Learned estimates of DFT results for real and hypothetical materials:

ML-r2SCAN predicts that a-Si$_{0.55}$Al$_{0.38}$Y$_{0.07}$O$_{x}$ (remark: a learned potential made the glass) has an energy of formation (E$_{form}$) of -3.04 eV atom⁻¹.